Machine-learning estimates, not calculations

## YGa<sub>2</sub> (0001) on a cesium tellurium chloride (110) substrate
surrogate r²SCAN+rVV10 results
remark: this method failed a lab check: work of separation
work of separation: 2.67 J m⁻²

## MgAu (100) on a tin (110) substrate
surrogate r²SCAN+rVV10 results
work of separation: 1.6 J m⁻²

## indium (001) on a scandium nitride (100) substrate
surrogate r²SCAN+rVV10 results
remark: this method failed a lab check: work of separation
work of separation: 0.93 J m⁻²

## molybdenum disilicide (101) on an yttrium monosilicide (010) substrate
surrogate r²SCAN+rVV10 results
work of separation: 2.82 J m⁻²

## ditungsten boride (211) on a LaMg (100) substrate
surrogate r²SCAN+rVV10 results
work of separation: 3.24 J m⁻²

## lanthanum borate (101) on a Ba<sub>2</sub>OTe (001) substrate
surrogate r²SCAN+rVV10 results
work of separation: 0.9 J m⁻²

## rhenium (0001)/tantalum pentoxide (110)
surrogate r²SCAN+rVV10 results
remark: this method failed a lab check: a work of adhesion's change between two substrates
work of separation: 1.64 J m⁻²

## MgAu (110) on a Hf<sub>3</sub>AlN (001) substrate
surrogate r²SCAN+rVV10 results
work of separation: 2.34 J m⁻²

## cadmium (0001)/potassium bromide (001)
surrogate r²SCAN+rVV10 results
remark: this method failed a lab check: a work of adhesion's change between two substrates
work of separation: 0.3 J m⁻²

## Cmc21 MoP2(010) on P42/mnm Bi2MgO6(100)
surrogate r²SCAN+rVV10 results
remark: this method failed a lab check: work of separation
work of separation: 3.53 J m⁻²

## calcium (001)/lanthanum oxybromide (001)
surrogate r²SCAN+rVV10 results
remark: this method failed a lab check: a work of adhesion's change between two substrates
work of separation: 0.43 J m⁻²

## ditantalum boride (001) on a chromium nitride (100) substrate
surrogate r²SCAN+rVV10 results
remark: this method failed a lab check: work of separation
work of separation: 3.22 J m⁻²

## Nb<sub>3</sub>S<sub>4</sub> (11-20) on a titanium monoselenide (10-10) substrate
surrogate r²SCAN+rVV10 results
work of separation: 0.68 J m⁻²

## tantalum diboride (10-12) on a Ti<sub>3</sub>B<sub>4</sub> (001) substrate
surrogate r²SCAN+rVV10 results
work of separation: 4.85 J m⁻²

## VNi<sub>3</sub> (112) on a CsS (011) substrate
surrogate r²SCAN+rVV10 results
remark: this method failed a lab check: work of separation
work of separation: 1.48 J m⁻²

## hexagonal gallium nitride (11-20) on a copper aluminum disulfide (110) substrate
surrogate r²SCAN+rVV10 results
work of separation: 0.68 J m⁻²

## Im-3m Cr(100) on Fm-3m La(100)
surrogate r²SCAN+rVV10 results
work of separation: 2.12 J m⁻²

## fcc cobalt (100) on a VFeSb (110) substrate
surrogate r²SCAN+rVV10 results
remark: this method failed a lab check: work of separation
work of separation: 3.55 J m⁻²

## hafnium (0001) on a neodymium monotelluride (100) substrate
surrogate r²SCAN+rVV10 results
work of separation: 1.89 J m⁻²

## thorium monophosphide (100) on a sodium chloride (100) substrate
surrogate r²SCAN+rVV10 results
remark: this method failed a lab check: work of separation
work of separation: 0.28 J m⁻²

## tetragonal hafnium oxide (001) on a magnesium tungstate (010) substrate
surrogate r²SCAN+rVV10 results
work of separation: 0.89 J m⁻²

## Hf<sub>5</sub>Si<sub>3</sub> (0001) on a CaIn<sub>2</sub>P<sub>2</sub> (0001) substrate
surrogate r²SCAN+rVV10 results
remark: this method failed a lab check: work of separation
work of separation: 2.62 J m⁻²

## Fm-3m Yb(111) on P-6m2 MoP(10-11)
surrogate r²SCAN+rVV10 results
work of separation: 2.66 J m⁻²

## I4/mmm Y2BiO2(001) on C2/m Hf2Te(001)
surrogate r²SCAN+rVV10 results
work of separation: 1.59 J m⁻²

## AgMg (110)/corundum-type indium oxide (0001)
surrogate r²SCAN+rVV10 results
remark: this method failed a lab check: a work of adhesion's change between two substrates
work of separation: 2.42 J m⁻²

## Ir<sub>2</sub>Si (001) on a hafnium (10-10) substrate
surrogate r²SCAN+rVV10 results
work of separation: 4.99 J m⁻²

## titanium (10-11) on a NbIr<sub>3</sub> (110) substrate
surrogate r²SCAN+rVV10 results
work of separation: 6.3 J m⁻²

## potassium hexachlorostannate (110) on an yttrium fluorosulfide (0001) substrate
surrogate r²SCAN+rVV10 results
work of separation: 0.47 J m⁻²

## Pm-3m YZn(100) on R-3c Ni3C(11-23)
surrogate r²SCAN+rVV10 results
work of separation: 4.09 J m⁻²

## tantalum monoboride (111) on a SrBi<sub>2</sub>O<sub>4</sub> (100) substrate
surrogate r²SCAN+rVV10 results
remark: this method failed a lab check: work of separation
work of separation: 1.14 J m⁻²

## TbHg (110) on a tantalum nitride (10-11) (P-62m) substrate
surrogate r²SCAN+rVV10 results
work of separation: 2.87 J m⁻²

## NbPd<sub>3</sub> (112) on a titanium disilicide (001) (Fddd) substrate
surrogate r²SCAN+rVV10 results
work of separation: 4 J m⁻²